crystal; space group; functional; remark; result
a-S₀.₆₂Se₀.₂₂Zr₀.₁P₀.₀₆; -; ML-r²SCAN with HSE06's shift; "a learned potential made the glass; this method failed a lab check"; estimated Tauc gap 1.94 eV
P6₃/mmc Ti₂InN(10-10)/R-3 MgTiO₃(0001) stack; -; ML-r²SCAN+rVV10; this method failed a lab check; ideal work of separation 0.91 J m-2
Cs₁₄K₁₃Ba₇Br₄₀; R-3, rhombohedral; ML-hybrid DFT (HSE06); -; estimated Eg 0.11 eV
K₁₀Y₂Bi₂Se₃; P4/mmm, tetragonal; ML-r²SCAN+rVV10; -; modulus of rigidity 6.6 GPa
Fd-3m TiW(110) [bcc (110)] on P-3m1 ZrSe2(0001); -; ML-r²SCAN+rVV10 with HSE06 band edges; this method failed a lab check; barrier height ΦBn 0.12 eV
a-P₀.₉Hf₀.₁O₂.₄₅; -; ML-DFT (r2SCAN); a learned potential made the glass; zero-frequency dielectric constant 5.58
amorphous Fe51Nb26B10Al13; -; ML-DFT (r2SCAN); a learned potential made the glass; formation energy 0.01 eV per atom
Sr5Zr2S4N6; R-3m; ML-hybrid DFT (HSE06); -; estimated Eg 1.49 eV